Estimated by a model fitted to DFT

{"compound": "diamond cubic Si", "system": "nearest-neighbor pair of palladium substituting for silicon and boron in place of one silicon atom", "method": "ML-predicted HSE06", "neutral binding energy [eV]": 0.8}